A fitted model's guesses for materials that may not exist (not calculations):

crystal, symmetry, method, Pugh ratio (K/G)
V3Tc2Mn, No. 123, ML-DFT-r2SCAN, 1.6